compound, space group, system, method, remark, result
Sr2Zn(HMoO3)2(MoO3)2, P-1, -, ML-r²SCAN and HSE06, -, static relative permittivity 13.2
a-Ge41Te41S18, -, -, an ML model of a learned potential, -, volumetric mass density 4.76 g/cm^3
RbBaGeF7, Cm, "(110) surface, from the bulk band edges", ML-hybrid DFT (HSE06), -, ionization energy 8.90 eV
Ba3Sr9Zr8S8O20, P-1, at a temperature of 300 K, ML-DFT (r2SCAN), -, isotopically pure lattice thermal conductivity 2.70 W/(m K)
Dy6Al2CoCuS14, P63, -, ML-DFT (r2SCAN), without LO-TO splitting, top zone-centre optical mode 486 cm-1
junction between SrTiO3 and BiScO3 grown on LaAlO3(001), -, -, an ML model of a dielectric-dependent hybrid+SOC, this method failed a lab check, conduction-band offset (second layer minus the first layer) 0.90 eV
AgAlBrCl3, P1, -, ML-r²SCAN+rVV10, -, electron effective mass 0.44 mₑ
junction between CdS0.6875Te0.3125 and InAs0.0625P0.9375 grown on GaSb(001), -, -, ML-HSE06+SOC, this method failed a lab check, valence-band offset (first layer minus the second layer) -0.28 eV
CuY4Sn3 intermetallic, R-3m, -, ML-DFT (r2SCAN), -, resistivity ρ at 300 K 72 μΩ cm
lithium cerium tin oxide (Li4CeSnO6), C2, -, ML-DFT (r2SCAN), -, valence-band hole effective mass 2.93 mₑ
beryllium magnesium antimonide (BeMg2Sb2), P-3m1, (20-21) surface, ML-r²SCAN+rVV10, -, E_surf 0.54 J m-2
Ir (111)/Mo2C (101), -, -, ML-r²SCAN+rVV10, this method failed a lab check, work of separation 4.45 J m-2